C₄H₁₂N₂O₈P₂Zn₂ (P1̄, #2); ML-r²SCAN+rVV10; elastic modulus c44: 21 GPa
Sc₃Mg₃AuSn₂ (P6̄2m, #189); ML-r²SCAN; elastic modulus c44: 62 GPa
Fe₃CoB₃ (Pnma, #62); ML-r²SCAN; elastic modulus c44: 164 GPa
Ni₄Hf₃Al₁₆ (P4/mmm, #123); ML-r²SCAN; elastic modulus c44: 79 GPa
NaCuHgSiSe₄ (I4̄, #82); ML-r²SCAN; elastic modulus c44: 17 GPa
TiPdAg (P4/nmm); ML-r²SCAN; elastic modulus c44: 60 GPa
V₂NiN (R3̄m, #166); ML-r²SCAN; elastic modulus c44: 104 GPa
Sr₁₄Bi₃Sb₃Te₄ (R3m, #160); ML-r²SCAN+rVV10; elastic modulus c44: 17 GPa